Estimated by a model fitted to DFT

We ran estimated HSE06 on interstitial Fe next to interstitial O in diamond cubic Si (Fd-3m) and found that its E<sub>bind</sub> (energy cost of separating the pair) for (Fe<sub>i</sub>–O<sub>i</sub>)<sup>+</sup> from Fe<sub>i</sub><sup>+</sup> + O<sub>i</sub><sup>0</sup> is 0.44 eV.
We ran surrogate HSE06 on the B<sub>C</sub>–Sc<sub>C</sub> center in 4H-silicon carbide (P6<sub>3</sub>mc) and found that its E<sub>bind</sub> (energy cost of separating the pair) for (B<sub>C</sub>–Sc<sub>C</sub>)<sup>+</sup> from B<sub>C</sub><sup>-</sup> + Sc<sub>C</sub><sup>2+</sup> is 1.44 eV.